Estimated by a model fitted to DFT

Calculations on I4/mmm K2MgH4(001) on P4/nmm NaMgAs(001) with ML-r2SCAN+rVV10 yield an interfacial work of separation of 0.3 J/m2.
Calculations on the Zn₂SnO₄(100) (Imma) [spinel (110)]/NaAlF₄(010) (Cmcm) interface with ML-r2SCAN+rVV10 yield an interfacial work of separation of 0.7 J/m2.